Learned estimates of DFT results for real and hypothetical materials (not simulated directly)

ML-DFT (r2SCAN) gives RbLiSO3·2H2O (Cm, No. 8) an electronic permittivity of 2.32. ML-hybrid DFT (HSE06) predicts that Sr2CaTe3 (Pc) has an electronic permittivity of 5.50. ML-r2SCAN and HSE06 gives gadolinium cuprate (I4/mmm, No. 139) an electronic permittivity of 4.80. ML-HSE06, on the structure from r2SCAN gives La3AcO6 (R-3, No. 148) an electronic permittivity of 3.69. ML-hybrid DFT (HSE06) predicts that Cs3MgBr5 (I4/mcm, No. 140) has an electronic permittivity of 2.70. ML-DFT (r2SCAN) gives AgZn2AlO4 (I-42m) an electronic permittivity by r2SCAN of 4.15. ML-hybrid DFT (HSE06) gives ZnGaGeN3 (C222, No. 21) an electronic permittivity of 5.26. ML-hybrid DFT (HSE06) predicts that actinium oxyfluoride (P-31m, No. 162) has an electronic permittivity of 3.15. ML-hybrid DFT (HSE06) predicts that Rh2O3(II)-type chromia has an electronic permittivity of 5.36. ML-r2SCAN+U and HSE06 gives PbScO3 (P21/c, No. 14) an electronic permittivity of 5.29. ML-r2SCANh predicts that ordered Zr0.5Hf0.5O2 (I41/a, No. 88) has an electronic permittivity of 4.67. ML-hybrid DFT (HSE06) predicts that KTl3Cl4 (P63/mcm, No. 193) has an electronic permittivity of 3.61. ML-DFT (r2SCAN) predicts that Dy3NiGaSe7 (P63, No. 173) has an electronic permittivity by r2SCAN of 8.2. ML-r2SCAN+U+rVV10 and HSE06 predicts that ZnNiCr4O8 (Cm, No. 8) has an electronic permittivity of 4.49. ML-hybrid DFT (HSE06) gives Be2SnSiP4 (I-4, No. 82) an electronic permittivity of 9.0. ML-r2SCAN and r2SCAN+rVV10 gives HfCl4 (P2/c) an electronic permittivity of 3.15. ML-DFT (r2SCAN) predicts that LiMgZr2F11 (I4/m, No. 87) has an electronic permittivity of 2.31. ML-hybrid DFT (HSE06) gives LaGd3Co4O12 (Im-3, No. 204) an electronic permittivity of 5.83. ML-r2SCANh gives AgIr(SO4)2 (C2/m) an electronic permittivity of 3.23. ML-DFT (r2SCAN) gives SrCu2GeS4 (Pmn21, No. 31) an electronic permittivity by r2SCAN of 6.66. ML-DFT (r2SCAN) gives AlTiTaN4 (P4122, No. 91) an electronic permittivity of 10.2. ML-r2SCAN+U and HSE06 predicts that SrCr2O5 (Pmmn) has an electronic permittivity of 4.21. ML-hybrid DFT (HSE06) gives Ga5Sb3Se3 (Pmm2) an electronic permittivity of 9.6. ML-r2SCAN+U and HSE06 gives CaMgVF6 (P-31c) an electronic permittivity of 2.05. ML-hybrid DFT (HSE06) predicts that SmZnAsO (R-3m, No. 166) has an electronic permittivity of 8.1. ML-r2SCANh gives Ba2TeSe2 (I4/mmm, No. 139) an electronic permittivity of 6.22. ML-hybrid DFT (HSE06) gives K2TcH9 (P-62m, No. 189) an electronic permittivity of 2.70. ML-r2SCAN+U and HSE06 gives BaVFe2Pd2F17 (P1) an electronic permittivity of 2.72. ML-DFT (r2SCAN) gives ZnSb2 (Pna21, No. 33) an electronic permittivity of 12.8. ML-hybrid DFT (HSE06) gives indium monoxide (R-3m, No. 166) an electronic permittivity of 5.13. ML-hybrid DFT (HSE06) gives CsSmGeS4 (P212121, No. 19) an electronic permittivity of 4.31. ML-hybrid DFT (HSE06) predicts that LaNb3(AsO4)6 (R3, No. 146) has an electronic permittivity of 3.20.